* La3CoSi5 [R32]: ML-revTPSS formation energy -0.71 eV per atom
* Ba3AlSe4F(112) [I4/mcm]: ML-DFT-r2SCAN ionization potential 4.47 eV
* Ba8IrCu2 [C2/m]: ML-DFT-r2SCAN resistivity at 300 K 93 μΩ cm
* Na9Y9Hf3SnSe31 [P-1]: ML-r²SCAN+rVV10, without spin-orbit coupling, averaged at 300 K, over all directions mean hole mass 1.74 mₑ
* Dy3AsSe2 [Immm]: ML-DFT-r2SCAN shear modulus 50 GPa
* ScPt2Al2 [Pmm2]: ML-DFT-r2SCAN resistivity at 300 K 22.6 μΩ cm
* 6H-SiC(0001)–NiAs2 interface: ML-r²SCAN with HSE06 band edges (remark: this method failed a lab check) electron barrier 0.98 eV
* a-SiO2/a-HfO2 heterostructure with a ternary oxide interlayer of 75 cation% Ho and 25 cation% Li: ML-DFT-r2SCAN (remark: a learned potential made the glass; this method failed a lab check; the HfO2 is largely crystalline) threshold shift -0.540 V
* glassy Si20Ge19Se61: ML-r²SCAN+rVV10 (remark: a learned potential made the glass) density 3.81 g/cm³
* BaMgPt2In [I-4m2]: ML-DFT-r2SCAN shear modulus 24.9 GPa
* CdTe(110)/Si(100) junction, lattice match 2: ML-r²SCAN+rVV10 with HSE06 band edges valence offset (film less substrate) -0.52 eV
* bilayer CoMgTe4: ML-r²SCAN+rVV10 (remark: this method failed a lab check) work of separation 0.482 J/m²
* Y3SeS2(0001) [P-3m1]: ML-r²SCAN+rVV10 surface energy 1.23 J/m²
* Ga2Se2S [Imm2]: ML-r²SCAN+rVV10 mean electron effective mass 0.217 electron masses
* amorphous In61Al21Zn18 oxide: ML-r²SCAN+rVV10 (remark: a learned potential made the glass) formation energy -2.05 eV/atom
* Ca2GaBi6Sb10P [P-1]: ML-DFT-HSE06 estimated band gap 0.18 eV